Machine-learning estimates, not calculations

estimated HSE06 predicts that substitutional iodine on the silicon sublattice next to indium replacing a silicon atom in diamond cubic Si (remark: shallow levels aren't counted) has a +2/+1 charge-state transition energy above the VBM of 0.71 eV.
surrogate r2SCAN gives S(C) diffusing via V(C) in the 0 charge state in 3C-SiC a diffusion barrier of 4.14 eV.
estimated HSE06 predicts that Nb on Zr's site next to Te on O's site in monoclinic ZrO2 (P21/c) (remark: shallow levels aren't counted) has a thermodynamic charge transition level (+3/+1) from the valence band of 1.68 eV.
ML-HSE06 gives Y_Ga bound to a nearest-neighbour Ga vacancy [-3] in zinc-blende GaSb a rate-limiting migration barrier of 2.17 eV.